Values estimated by a neural network for possibly hypothetical materials.

ML-r2SCAN+rVV10 run on monoclinic SrMn2AlSb3 [Cm] finished: vibrational free energy at 50 K = 24.7 meV/atom
ML-r2SCAN run on monoclinic BiIrTe [Pc] finished: vibrational free energy at 50 K = 23.3 meV/atom
ML-r2SCAN run on monoclinic Hf3SnO8 [C2/c] finished: vibrational free energy at 50 K = 67.8 meV/atom
ML-r2SCAN+rVV10 run on Fr2Ge2PdS6 [Immm] finished: vibrational free energy at 50 K = 33.9 meV/atom